TiIr3 on BAs(001) by ML-DFT-r2SCAN -> areal energy density of the interface 1.19 J m⁻²
amorphous Ge48Te52 by ML-r²SCAN+D3 (remark: a learned potential made the glass) -> formation energy per atom (ΔEf) 0.05 eV atom⁻¹
beryllium phosphinate (P41212), beryllium-on-phosphorus antisite by ML-DFT-HSE06 (remark: further charges may be stable) -> donor level (0/+) above Ev 0.89 eV
AcO4Te (C2/c) by ML-r²SCAN+U -> me* 1.61 m_e
BaCaGe (Pnma), (001) facet by ML-r²SCAN+rVV10 -> γ_surf 0.69 J m⁻²
Si–Hf–Zr–Al–O glass (15.6 at.% Si, 8.5 at.% Hf, 6.4 at.% Zr, 3.4 at.% Al and 66.1 at.% O) by ML-DFT-r2SCAN (remark: a learned potential made the glass) -> static relative permittivity 9.5
single-layer arsenene supported on Td-WTe2 by ML-r²SCAN+rVV10 with HSE06 band edges (remark: this method failed a lab check) -> n-SBH 1.18 eV
Mn2O7Ta2 (C2) by ML-DFT-HSE06 -> estimated band gap 3.92 eV